Machine-learning estimates, not calculations

ML-estimated HSE06 predicts that substitutional C on the O site paired with substitutional Zr on the Y site in C-type yttrium oxide (remark: shallow levels aren't counted) has a trap level Et − Ev (3+/2+) of 2.68 eV.
ML-estimated HSE06 predicts that a Hf-on-O antisite paired with a Hf vacancy defect in monoclinic hafnium oxide (remark: shallow levels aren't counted) has a trap level Et − Ev (2-/3-) of 4.93 eV.
ML-estimated HSE06 gives substitutional Fe on the Hf site paired with substitutional W on the Hf site in ordered Hf0.5Zr0.5O2 in #7 (ordered alloy structure) (remark: shallow levels aren't counted) a trap level Et − Ev (2+/1+) of 0.79 eV.
ML-estimated HSE06 predicts that substitutional As on the N site paired with an Al vacancy defect in aluminum nitride (remark: shallow levels aren't counted) has a trap level Et − Ev (2-/3-) of 3.86 eV.
ML-estimated HSE06 gives substitutional C on the Si site paired with substitutional Zr on the Si site in β-silicon nitride (remark: shallow levels aren't counted) a trap level Et − Ev (0/1-) of 3.55 eV.
ML-predicted HSE06 gives As on Si's site next to P on O's site in alpha-quartz SiO2 in P3221 (remark: shallow levels aren't counted) a trap level Et − Ev (0/2-) of 5.93 eV.
ML-HSE06 gives substitutional Nb on the Ti site paired with Na at an interstitial site in rutile titanium dioxide (remark: shallow levels aren't counted) a trap level Et − Ev (2+/1+) of 3.15 eV.
ML-predicted HSE06 predicts that substitutional Pt on the C site paired with a Si vacancy defect in 4H-silicon carbide in #186 (remark: shallow levels aren't counted) has a trap level Et − Ev (2+/1+) of 0.7 eV.